Estimated by a model fitted to DFT

HoTe (100) (Fm-3m)/TaN (10-10) (P-6m2) interface by surrogate r2SCAN+rVV10 => interface separation energy 1.54 J/m2
Al(111) on Ca-ended CaZrO3(010) (orthorhombic perovskite structure) by surrogate r2SCAN+rVV10 (remark: this method failed a lab check: a work of adhesion's change between two substrates) => work of interfacial separation per unit area 1.22 J/m2
I4/m Ti5Se4(100) on P6/mmm TaB2(10-11) by surrogate r2SCAN+rVV10 => interface separation energy 0.87 J/m2
NbN (10-10) (P-6m2)/SnF3 (100) (Fm-3m) interface by surrogate r2SCAN+rVV10 (remark: this method failed a lab check: work of separation) => interface separation energy 0.81 J/m2
Zn3P2 (001) (P4_2/nmc)/PbClF (001) (P4/nmm) interface by surrogate r2SCAN+rVV10 => interface separation energy 0.47 J/m2
Ag(001) on CaMoO4(001) (scheelite structure) by surrogate r2SCAN+rVV10 (remark: this method failed a lab check: a work of adhesion's change between two substrates) => work of interfacial separation per unit area 0.54 J/m2
PdSb2 (110) (Pa-3)/RbLaSe2 (10-14) (R-3m) interface by surrogate r2SCAN+rVV10 (remark: this method failed a lab check: work of separation) => interface separation energy 0.7 J/m2
Zr2Ni (110) (I4/mcm)/MgPd (111) (Pm-3m) interface by surrogate r2SCAN+rVV10 => interface separation energy 3.35 J/m2
IrGe (001) (Pnma)/AlGaN2 (100) (Pmc2_1) [wurtzite (11-20)] interface by surrogate r2SCAN+rVV10 (remark: this method failed a lab check: work of separation) => interface separation energy 2.33 J/m2
Ti5Si3 (0001) (P6_3/mcm)/Bi2Se3 (0001) (R-3m) interface by surrogate r2SCAN+rVV10 (remark: this method failed a lab check: work of separation) => interface separation energy 2.55 J/m2
Zr2Ni (110) (I4/mcm)/VIr3 (111) (Pm-3m) interface by surrogate r2SCAN+rVV10 => interface separation energy 5.09 J/m2
Ir(001) on LaInO3(001) (orthorhombic perovskite structure) by surrogate r2SCAN+rVV10 (remark: this method failed a lab check: a work of adhesion's change between two substrates) => work of interfacial separation per unit area 2.21 J/m2